Estimates for ideal, clean interfaces

{"compound": "ScNi2(111) on a NbAs2(20-1) substrate", "method": "ML-estimated r2SCAN+rVV10", "ideal work of separation [J/m²]": 3.14}